Approximate values: calculated results with some random noise added.

Method: approximate HSE06 hybrid DFT; property: trap depth E_c − E_t (1-/0); structure: F_O–Sc_Hf in m-HfO₂; value: 0.00 eV.
Estimated trap level E_t − E_v (2+/3+) for Hf on La's site next to a vacancy of O in hexagonal La2O3 (P-3m1) (approximate PBE0): about 4.3 eV.
We consider 1L-Cu₂WS₄/1L-GaS (remark: this method failed a lab check: barrier for holes), for which the approximate r2SCAN+rVV10 with HSE06 band edges barrier height for holes going from GaS to Cu₂WS₄ is about -0.55 eV.
Turning to Zr_In–V_O in bixbyite In₂O₃, the approximate r2SCAN meta-GGA minimum computed energy of the pair at 3.83 Å relative to the pair at its shortest separation (total charge +3) amounts to about -0.29 eV.
If you need the binding energy E_b (isolated defects minus complex) for Hf_Ge (q = 0) + N_O (q = +1) -> (Hf_Ge-N_O) (q = +1) for Hf_Ge–N_O in hexagonal GeO₂, approximate PBE0 gives about -0.04 eV.
Turning to Nb_Zr–Sr_Zr in m-ZrO₂, the approximate HSE06 hybrid DFT trap level E_t − E_v (2-/1-) amounts to 4.6 eV.
Question: For Re_W–V_S in 2H-WS₂ (P6₃/mmc) (remark: the donor level of Re_W is probably too deep), what is the binding energy E_b (isolated defects minus complex) for p-type limit, E_F = E_v in approximate HSE06 hybrid DFT? Answer: 0.05 eV.
For the work of separation (WoS) for PtCoO₂(112̄0) (R3̄m) on a Ca₂Ge(100) (Pnma) substrate (remark: this method failed a lab check: work of separation), the approximate r2SCAN+rVV10 value is 3.24 J/m2.
For Al_Si–Ti_Hf in zircon-type HfSiO₄, we find the approximate HSE06 hybrid DFT binding energy E_b (isolated defects minus complex) for neutral pair from neutral constituents to be 0.7 eV.
The electron injection barrier shift obtained with approximate r2SCAN (VASP, relaxed, k points: 6) for Ga substituting for Si in plane 4 (site 1, 4 Si neighbors) at the a-Zr₀.₅₀Si₀.₅₀/Si interface, sample 1 is about 0.55 eV.
